Q: What does ML-r2SCAN meta-GGA give for monoclinic MnN2Se2 (No. 12)?
A: The average linear thermal expansion coefficient at room temperature is 21.0 ppm/°C.

Task: estimate the ML-r2SCAN+rVV10 result for triclinic Bi4Cl2La4O9Se2 (No. 2) (remark: without LO-TO splitting).
Answer: highest phonon wavenumber at q = 0 (without LO–TO splitting) 584 cm⁻¹

Task: estimate the ML-r2SCAN+rVV10 result for monoclinic Hg2Se2Te7Zn7 (No. 9) (evaluated at temperature T = 300 K).
Answer: isotope-pure lattice thermal conductivity (LTC) 1.81 W/(m K)

Q: What does ML-r2SCAN+rVV10 give for Ni–O glass (88 at.% Ni and 12 at.% O, 2.122 g/cc) (remark: a learned potential made the glass)?
A: The Young's modulus is 126 GPa.

Q: What does ML-r2SCAN+rVV10 give for the (015) orthorhombic In2RbSb2 surface (No. 71)?
A: The surface energy σ is 0.37 J/m².

Q: What does ML-r2SCAN meta-GGA give for tetragonal ordered Hg0.45Zn0.55Se0.8S0.2 (No. 82)?
A: The high-frequency dielectric constant ε_∞ (r2SCAN) is 8.3.

Q: What does ML-r2SCAN meta-GGA give for the (001) monoclinic MgMoO4 surface (No. 13)?
A: The surface energy σ is 0.83 J/m².

Task: estimate the ML-HSE06 + spin-orbit coupling result for the junction between ZnS0.1875Se0.8125 and Ge0.875Sn0.125, pseudomorphic on ZnSe(110) (remark: this method failed a lab check).
Answer: valence-band offset (first layer minus the second layer) -1.89 eV

Q: What does an ML model of the study of a defect (r2SCAN, against HSE06's band edges) give for a substitutional vanadium impurity at the calcium site in monoclinic BiCaO3 (No. 15) (remark: further charges may be stable)?
A: The defect formation energy (DFE) with E_F at the center of the band gap, under defect-favoring growth conditions is 2.05 eV.

Q: What does ML-r2SCAN+rVV10 give for the ilmenite-type ZnTiO3 (0001)–Cu (001) interface (remark: this method failed a lab check)?
A: The W_sep is 1.19 J/m².

Task: estimate the ML-r2SCAN meta-GGA result for the (112) surface of Nb3Ir2Pd (P4/mmm).
Answer: S adsorption energy (r2SCAN) -3.22 eV

Task: estimate the ML-r2SCAN meta-GGA result for hexagonal La10PbS16 (No. 182).
Answer: effective mass of electrons 1.81 mₑ